A fitted model's guesses.

[ML-r²SCAN] Sr3Ru4O16 [P-4], (001) surface: surface energy = 0.30 J/m²
[ML-r²SCAN+rVV10] Ga3Si10P3 [Pmm2, orthorhombic], (001) slab: surface energy = 1.21 J/m²
[ML-r²SCAN] Na15LiRh8F48 [P3, trigonal], (10-11) slab: surface energy = 0.29 J/m²
[ML-r²SCAN] Y12TaTiCu2 [P4mm, tetragonal], (111) slab: surface energy = 1.11 J/m²
[ML-r²SCAN] LaHf3 [R-3m, rhombohedral], (01-15) slab: surface energy = 1.34 J/m²
[ML-GGA-PBEsol] LaCrB2C2 [Cm], (22-3) surface: surface energy = 1.74 J/m²
[ML-r²SCAN+rVV10] MgCd4Se5 [I-4, tetragonal], (100) slab: surface energy = 0.56 J/m²
[ML-r²SCAN] NaMg2Zr5N4 [P-3m1, trigonal], (0001) slab: surface energy = 0.45 J/m²
[ML-r²SCAN+rVV10] Ge2Te3 [R-3m], (10-11) surface: surface energy = 0.33 J/m²
[ML-r²SCAN] GaAl5O9 [P-3], (10-10) surface: surface energy = 2.09 J/m²
[ML-r²SCAN] ScThO2N [P3m1, trigonal], (01-11) slab: surface energy = 1.02 J/m²
[ML-r²SCAN+rVV10] CsNiUSe3 [Cmcm, orthorhombic], (112) slab: surface energy = 0.53 J/m²
[ML-r²SCAN] Nb10N7 [C2/m, monoclinic], (11-1) slab: surface energy = 2.53 J/m²
[ML-r²SCAN] TiMoN2 [Imm2, orthorhombic], (132) slab: surface energy = 2.86 J/m²
[ML-r²SCAN+rVV10] Ca2PdGa [R3m, rhombohedral], (11-20) slab: surface energy = 0.78 J/m²
[ML-r²SCAN] CsZn4As3 [P4/mmm], (001) surface: surface energy = 0.31 J/m²